Approximate values: calculated results with some random noise added.

Approximate DFT (r2SCAN) predicts the 3D migration barrier for C migration by the interstitial mechanism in Y2O3 (Ia-3, bixbyite, charge +4) to be 2.25 eV.
Next is Mg substituting for Al, Ga or In at the In$_{0.5}$Al$_{0.5}$As/In$_{0.5}$Ga$_{0.5}$As(001) interface (1.44×10¹⁴/cm²), where approximate DFT (r2SCAN) puts the partitioning energy (bulk In$_{0.5}$Al$_{0.5}$As minus bulk In$_{0.5}$Ga$_{0.5}$As) at about 0.2 eV.
For the electron barrier height shift for a-Ti$_{0.50}$Si$_{0.50}$/Si contact sample #15 with Si-site Al in the film (site #4, neighbors 6 × Ti, 2 × Si), the approximate HSE06 + spin-orbit coupling value is about -0.2 eV.
The table lists the approximate hybrid DFT (HSE06) metastable (-1/0) level's depth below the conduction band minimum for the (C$_{Al}$–Hf$_{Al}$) defect complex in sapphire (Al$_2$O$_3$) (remark: C_Al–Hf_Al(0) has rearranged away from the named sites) as about 1.6 eV.
As for the copper interstitial defect at the interface formed by Si$_{0.5}$Ge$_{0.5}$ on the (110) face of silicon (1.19×10¹⁴/cm²) (remark: the alloy is an ordered stand-in), the energy of an interstitial in bulk Si$_{0.5}$Ge$_{0.5}$ relative to the main interface site with approximate hybrid DFT (HSE06) comes out at about 0.12 eV.
We report the approximate DFT (r2SCAN) migration barrier along [0 0 1] for interstitial germanium (Ge$_{i}$) diffusion in Si$_2$N$_2$O (Cmc2$_1$, orthorhombic, 2+ charge state) as about 0.65 eV.
[approximate hybrid DFT (HSE06)] The migration barrier along [0 1 0] for the chlorine–vacancy pair moving on the oxygen sublattice in Al$_2$O$_3$ (C2/m, θ-phase, 3+ charge state) is about 2.66 eV.
Question: For silver(001) deposited on molybdenum mononitride (10−11) (δ-MoN structure), what is the interface separation energy in approximate r2SCAN+rVV10? Answer: about 2.46 J/m^2.
The conduction-band offset ΔE$_c$ (barrier for electrons) for InGaAs$_2$ with an a-GaNdO$_3$ overlayer (remark: a learned potential made the glass; this method failed its lab check; 4f levels left out), according to approximate r2SCAN with hybrid band edges, is 1.57 eV.
Using approximate hybrid DFT (HSE06), we find that the E$_b$ (positive if bound) for (Ba$_{Hf}$-Mg$_{Hf}$)′′′′ formed from Ba$_{Hf}$′′ + Mg$_{Hf}$′′ for the (Ba$_{Hf}$–Mg$_{Hf}$) defect complex in monoclinic HfO$_2$ is 0.1 eV.
The entry for ScSb on 4H-SiC(0001) (remark: this method failed its lab check) records the approximate r2SCAN with HSE06 band edges hole injection barrier as 1.90 eV.
